Calculated results with some random noise added

We ran approximate HSE on a complex of an oxygen-site vacancy and substitutional aluminum on the silicon site (V(O)–Al(Si)) in sinoite (N2OSi2) and found that its binding energy (positive if they attract) (between neutral defects) is 1.36 eV. When a complex of an interstitial oxygen atom and a substitutional aluminum atom (O(i)–Al(Si)) in diamond cubic Si is calculated with approximate HSE, the binding energy (positive if they attract) (Al_Si(-1) + O_i(0) + 2 h⁺ → Al_Si–O_i(+1)) is 0.29 eV. When a complex of a beryllium-site vacancy and substitutional boron on the beryllium site (V(Be)–B(Be)) in wurtzite BeO is calculated with approximate HSE (remark: some electrons of B_Be–v_Be(-5) may be the host's own; B_Be–v_Be(-5) may not be converged; B_Be(-4) can rearrange into a lower defect; B_Be(-4) may not be converged), the binding energy (positive if they attract) (Fermi level at the conduction band's bottom) is -3 eV. When a complex of an arsenic-site vacancy and an aluminum-site vacancy (V(As)–V(Al)) in cubic AlAs is calculated with approximate HSE (remark: v_Al(+1) can rearrange into a lower defect; v_Al can rearrange into a lower defect), the binding energy (positive if they attract) (Fermi level at the valence band's top) is 1.76 eV. We ran approximate HSE on Ca on Zr's site next to F on O's site in monoclinic ZrO2 [P21/c] (remark: the host may rearrange around Ca_Zr–F_O(+1); the host may rearrange around Ca_Zr(0)) and found that its binding energy (positive if they attract) (Ca_Zr(0) + F_O(+1) → Ca_Zr–F_O(+1)) is 0.57 eV. We ran approximate HSE on a complex of substitutional sulfur on the oxygen site and substitutional aluminum on the silicon site (S(O)–Al(Si)) in low quartz (O2Si) and found that its binding energy (positive if they attract) (Fermi level at the conduction band's bottom) is -0.04 eV. We ran approximate HSE on a complex of an interstitial hydrogen atom and substitutional silicon on the germanium site (H(i)–Si(Ge)) in tetragonal GeO2 and found that its binding energy (positive if they attract) (Si_Ge(0) + H_i(+1) → Si_Ge–H_i(+1)) is 0.19 eV. We ran approximate HSE on a complex of an interstitial fluorine atom and substitutional silicon on the gallium site (F(i)–Si(Ga)) in α-GaN (remark: F_i can rearrange into a lower defect) and found that its binding energy (positive if they attract) (Si_Ga(+1) + F_i(-1) → Si_Ga–F_i(0)) is 0.54 eV. We ran approximate HSE on a complex of substitutional zinc on the gallium site and substitutional selenium on the arsenic site (Zn(Ga)–Se(As)) in ZB AsGa and found that its binding energy (positive if they attract) (Fermi level at mid-gap) is 0.55 eV. We ran approximate HSE on a complex of substitutional phosphorus on the carbon site and substitutional phosphorus on the carbon site (P(C)–P(C)) in 4H-CSi and found that its binding energy (positive if they attract) (Fermi level at the conduction band's bottom) is -0.5 eV. When Ag on Zn's site next to a vacancy of Zn in wurtzite ZnO [P63mc] is calculated with approximate HSE, the binding energy (positive if they attract) (Fermi level at the conduction band's bottom) is -0.62 eV. We ran approximate HSE on a complex of substitutional titanium on the magnesium site and substitutional gallium on the magnesium site (Ti(Mg)–Ga(Mg)) in MgO [Fm-3m, no. 225] and found that its binding energy (positive if they attract) (Ga_Mg(+1) + Ti_Mg(+1) → Ga_Mg–Ti_Mg(+2)) is -0.7 eV.